Machine-learning estimates for possibly hypothetical materials

According to ML-r2SCAN+rVV10, Cmcm VB(010) on Fm-3m K2PdCl6(100) (remark: this method failed a lab check) has a separation work of 1.52 J/m².
According to ML-r2SCAN+rVV10, HfRu(100)/ilmenite-type CaSnO3(0001) (remark: this method failed a lab check) has a separation work of 1.72 J/m².
According to ML-r2SCAN+rVV10, Fm-3m Ac(100) on P-4m2 InGaP2(100) [zincblende (110)] (remark: this method failed a lab check) has a separation work of 1.99 J/m².
According to ML-r2SCAN+rVV10, PtIn2(110)/Sr2TiO4(001) (remark: this method failed a lab check) has a separation work of 0.75 J/m².
At the ML-r2SCAN+rVV10 level, TbHg(100)/KLaTe2(11-20), coincidence cell 2 (remark: this method failed a lab check) shows a separation work of 1.18 J/m².
At the ML-r2SCAN+rVV10 level, Ti3Ge(110)/Ru(10-10) (remark: this method failed a lab check) shows a separation work of 5.18 J/m².
According to ML-r2SCAN+rVV10, P63/mmc Pr(0001) on P-6m2 WC(10-10) (remark: this method failed a lab check) has a separation work of 3.75 J/m².
At the ML-r2SCAN+rVV10 level, Fm-3m Rb2O(110) on Fd-3m Si(111) (remark: this method failed a lab check) shows a separation work of 1.77 J/m².
At the ML-r2SCAN+rVV10 level, Pm-3m SrTl(110) on Cmce BaB2Se6(001) (remark: this method failed a lab check) shows a separation work of 1.17 J/m².
At the ML-r2SCAN+rVV10 level, Ta2GaC(0001)/BaF2(110) (remark: this method failed a lab check) shows a separation work of 0.71 J/m².
At the ML-r2SCAN+rVV10 level, OsSi(100)/BeSiN2(010) (remark: this method failed a lab check) shows a separation work of 2.46 J/m².
According to ML-r2SCAN+rVV10, TiSi2(021) (Cmcm)/NaNO3(0001) (remark: this method failed a lab check) has a separation work of 1.84 J/m².
According to ML-r2SCAN+rVV10, P-62m TaN(11-20) on P63/mmc PtSn(10-10), fit 2 (remark: this method failed a lab check) has a separation work of 1.15 J/m².
At the ML-r2SCAN+rVV10 level, Fm-3m Cu(100) on I-42d AgInSe2(110) (remark: this method failed a lab check) shows a separation work of 1.47 J/m².
At the ML-r2SCAN+rVV10 level, Ca3GeO(121)/BeSe(110) (remark: this method failed a lab check) shows a separation work of 0.64 J/m².
According to ML-r2SCAN+rVV10, cubic ZnS(110)/Ba2ZnAs2(010) (remark: this method failed a lab check) has a separation work of 0.67 J/m².
At the ML-r2SCAN+rVV10 level, BaZrO3(110)/HfTe2(0001) (remark: this method failed a lab check) shows a separation work of 0.33 J/m².
According to ML-r2SCAN+rVV10, KI(100)/Ba4P2O(001) (I4/mmm) (remark: this method failed a lab check) has a separation work of 0.40 J/m².
At the ML-r2SCAN+rVV10 level, PdAs2(100)/Cr2AlC(0001), coincidence cell 2 (remark: this method failed a lab check) shows a separation work of 3.51 J/m².
According to ML-r2SCAN+rVV10, AgYTe2(101)/Rh(100) (remark: this method failed a lab check) has a separation work of 2.57 J/m².
At the ML-r2SCAN+rVV10 level, Na(110)/TiO2(101) (P42/mnm) (remark: this method failed a lab check) shows a separation work of 1.08 J/m².
According to ML-r2SCAN+rVV10, BAs(111)B/CuInSe2(101) (remark: this method failed a lab check) has a separation work of 1.23 J/m².
At the ML-r2SCAN+rVV10 level, P63mc MgTe(11-20) on R-3m KDyS2(10-14) (remark: this method failed a lab check) shows a separation work of 0.44 J/m².
According to ML-r2SCAN+rVV10, R32 Ni3Se2(10-11) on C2/m CuNbO3(110) (remark: this method failed a lab check) has a separation work of 0.66 J/m².